A fitted model's guesses for real and hypothetical materials (not simulated directly):

Fe(110) on Sr2TiO4(001) (K2NiF4 structure) | ML-r2SCAN+rVV10 with HSE06 band edges | electron barrier: 0.04 eV